A fitted model's guesses for possibly hypothetical materials (not simulated directly):

At the ML-DFT-r2SCAN level, MgZnIn5Cu3S12 (space group I-42m) shows an A_U of 1.28.

According to ML-r2SCAN+rVV10, Cu2C4N2F4SBr2 (space group P-1) has an A_U of 4.1.

According to ML-DFT-r2SCAN, HgW2Se2S2 (space group P63/mmc) has an A_U of 9.2.

At the ML-DFT-r2SCAN level, Sc10Al8GaPd (space group I4/mmm) shows an A_U of 5.4.

At the ML-DFT-r2SCAN level, ZnGa3Cu16Ag9Sn3 (space group Pnc2) shows an A_U of 1.44.

According to ML-DFT-r2SCAN, ZnAg7Au4 (space group P-3m1) has an A_U of 1.81.

According to ML-DFT-r2SCAN, Sc6SbBi (space group Amm2) has an A_U of 0.233.

According to ML-DFT-r2SCAN, Sc2Ir2In3 (space group C2/m) has an A_U of 1.31.

According to ML-DFT-r2SCAN, CaCu4 (space group I4/mmm) has an A_U of 2.16.

At the ML-DFT-r2SCAN level, SrRhPdY2 (space group I-4m2) shows an A_U of 0.54.

According to ML-r2SCAN+U, CaSb4(AsO4)4 (space group P1) has an A_U of 2.19.

At the ML-DFT-r2SCAN level, Ba2CaNd6O12 (space group R-3c) shows an A_U of 0.214.

At the ML-DFT-r2SCAN level, Ni2GeP (space group Pbca) shows an A_U of 0.35.

At the ML-r2SCAN+U level, Fe3Si2GeB6O18 (space group Fddd) shows an A_U of 0.37.

According to ML-DFT-r2SCAN, ZnGaAl (space group P3m1) has an A_U of 1.17.

At the ML-r2SCAN+rVV10 level, Nd6Tl2ON (space group Fm-3m) shows an A_U of 0.044.

At the ML-r2SCAN+rVV10 level, Si5H18C10N4O2 (space group P-1) shows an A_U of 3.5.

At the ML-DFT-r2SCAN level, Ca2Ti3PdAs4 (space group P-4m2) shows an A_U of 0.92.

At the ML-DFT-r2SCAN level, SrCdIn4 (space group Cmcm) shows an A_U of 0.81.

At the ML-DFT-r2SCAN level, Ca2Ir4Ga3Al (space group P-4m2) shows an A_U of 0.252.

At the ML-DFT-r2SCAN level, HfPt2Cu (space group Pmmn) shows an A_U of 0.52.

According to ML-DFT-r2SCAN, Mg2Fe9Al8 (space group R-3m) has an A_U of 0.67.

According to ML-r2SCAN+U, ScHfZnO6 (space group P-1) has an A_U of 1.24.

According to ML-r2SCAN+rVV10, NIrSe3 (space group R-3) has an A_U of 5.3.

According to ML-DFT-r2SCAN, YMgZn17 (space group R3m) has an A_U of 0.093.

According to ML-DFT-r2SCAN, Y2Ir2O7 (space group Fd-3m) has an A_U of 0.042.

At the ML-DFT-r2SCAN level, Sc3GeN (space group P4/mbm) shows an A_U of 0.135.

According to ML-DFT-r2SCAN, Y7Be3V2Ge15Pd7 (space group Cmcm) has an A_U of 0.101.

According to ML-DFT-r2SCAN, SrMn4P12 (space group Im-3) has an A_U of 0.040.

At the ML-DFT-r2SCAN level, Ni4Pd3Pt2 (space group C2/m) shows an A_U of 0.89.

According to ML-DFT-r2SCAN, Y2Ni4AlGe3 (space group P-4m2) has an A_U of 0.44.

At the ML-r2SCAN+rVV10 level, MnHgGe3C3F7 (space group Pna21) shows an A_U of 4.2.